Estimates, from a fitted model

Columns: ML-estimated elastic constant C12 [GPa]; ML-estimated Debye temperature θ_D [K]; ML-estimated heat of formation [eV/atom]
AsGaS4 2.06, 239, -0.42
Ga2Ti 73, 434, -0.44
Ce0.1Ho0.9 26.7, 169, -0.07
B0.098CCa0.01Mg0.01Mn0.882O3 92, 515, -1.88
Fe0.91Hf0.09 83, 399, -0.08
Sn0.95Hg0.05O2 160, 515, -1.93
CoInLa 29.7, 229, -0.36
LuCo2B2N 154, 454, -0.78
FeZn 94, 372, -0.04
Mn0.972Cu1.458Fe0.47Ca0.12Al1.98Si3O12 117, 671, -2.74
Cu0.9977Pd0.0023 124, 343, -0.01
Ge4Ni6O15Rb2 77, 418, -1.70
MgSbF 38.2, 292, -1.87
hexagonal Ce0.1Gd0.9 (P63/mmc, No. 194) 24.2, 168, -0.10
Ca3Yb3Ga5O15 (P63mc) 81, 478, -3.00
B2HoNNi2 154, 434, -0.78
Er2PdSn3 59, 235, -0.80
Mg0.9Mn0.1O2H2 45.2, 565, -1.84